tetragonal Cs2HgSeBr6 (space group I4/mmm); ML-r2SCAN+rVV10; effective hole mass 0.55 m_0